Approximate values from a learned model for materials that may not exist.

tetragonal Sc16Al7CuIr8 intermetallic (P4/mmm) by ML-PBEsol → ρ(300 K) 39.4 uOhm cm
hexagonal Zr10Sn6GeB (P6_3/mcm) by ML-PBEsol with spin–orbit coupling → ρ(300 K) 71 uOhm cm
monoclinic Hf3TiN5 (hafnium titanium nitride) (P2_1/m) by ML-PBEsol → ρ(300 K) 69 uOhm cm
cubic Cu4AgIn intermetallic (F-43m) by ML-PBEsol → ρ(300 K) 6.8 uOhm cm
rhombohedral Y2ErTl4Zn2 intermetallic (R3m) by ML-r2SCAN → ρ(300 K) 39.0 uOhm cm
trigonal Ca2PrNpPd3Rh (P3m1) by ML-r2SCAN → ρ(300 K) 37.5 uOhm cm
Hf5Ge2C3 (R-3m) by ML-PBEsol → ρ(300 K) 17.3 uOhm cm
tetragonal ScTiCu intermetallic (P4/nmm) by ML-r2SCAN → ρ(300 K) 52 uOhm cm
orthorhombic AcMg4Ga2 intermetallic (Cmmm) by ML-PBEsol with spin–orbit coupling → ρ(300 K) 17.5 uOhm cm
hexagonal manganese tetraboride (MnB4) (P6_3/mmc) by ML-r2SCAN → ρ(300 K) 17.2 uOhm cm
orthorhombic La4Mg3SiPt3Au2 (F222) by ML-r2SCAN → ρ(300 K) 93 uOhm cm
orthorhombic La5Ga7Pb3 intermetallic (Cmcm) by ML-r2SCAN → ρ(300 K) 105 uOhm cm
tetragonal Mg2NiB2 (magnesium nickel boride) (P4/mbm) by ML-r2SCAN → ρ(300 K) 15.2 uOhm cm
L21 SmAu2In by ML-PBEsol → ρ(300 K) 27.0 uOhm cm
cubic Mg8Sc4B (magnesium scandium boride) (Fd-3m) by ML-r2SCAN → ρ(300 K) 48 uOhm cm
hexagonal Sc3NbN4 (scandium niobium nitride) (P6_3/mmc) by ML-r2SCAN → ρ(300 K) 37.4 uOhm cm